Read every value below as a machine-learned estimate of what the stated method would give, not as a calculation or measurement. Some random noise has been added.

The interfacial work of separation (both surfaces relaxed, impurity retained by the one that binds it more strongly) for the Ca (111)-on-Ti-terminated Ti$_{2}$AlC (0001) (211 MAX structure) interface carrying carbon at 1.71 monolayer coverage (remark: not checked against measurements), according to ML-r²SCAN, is 3.2 J/m^2.
Note on the Pt (111)/La$_{2}$O$_{3}$ (0001) (A-type sesquioxide structure) boundary decorated with an amount of boron equivalent to 0.54 ML (remark: this method failed a lab check: a work of adhesion's change between two substrates): interfacial work of separation (both surfaces relaxed, impurity retained by the one that binds it more strongly) with ML-r²SCAN+rVV10 is about 1.9 J/m^2.
For an interface holding hydrogen at a coverage of 0.83 ML between Mo (110) and Y$_{2}$O$_{3}$ (110) (bixbyite structure) (remark: not checked against measurements), the impurity-modified work of separation at the ML-r²SCAN level of theory is 0.4 J/m^2.
When the Ru (0001)/Ta$_{2}$C (01$\bar{1}$2) (anti-CdI2 structure) interface with 3.3e14 atoms/cm² of fluorine (remark: not checked against measurements) is treated with ML-r²SCAN, the relaxed adhesion energy (work per area to split the interface, minimized over which surface keeps the impurity) is about 2.62 J/m^2.
For MoO$_{2}$ (100) (tugarinovite structure) covered first with an amount of fluorine equivalent to 3/4 ML and then with Cu (111) (remark: not checked against measurements), the ML-r²SCAN interfacial work of separation (both surfaces relaxed, impurity retained by the one that binds it more strongly) is 1.0 J/m^2.
What does ML-r²SCAN give for the relaxed work of separation of the Nb (110)/HfN (110) (rock salt structure) stack with 2.3e14 atoms/cm² of chlorine between the layers (remark: not checked against measurements)? 1.5 J/m^2.
The ML-r²SCAN number for the relaxed film-substrate work of separation of Ir (001)/LiTaO$_{3}$ (10$\bar{1}$0) (lithium niobate structure) with 0.30 ML of chlorine between film and substrate (remark: not checked against measurements) is about 0.1 J/m^2.
With exchange and correlation described by ML-r²SCAN, the relaxed separation energy per unit area for YF$_{3}$ (010) (β-YF3 structure) covered first with 3.6 boron atoms per square nanometre and then with Nb (110) (remark: not checked against measurements) is about 0.1 J/m^2.
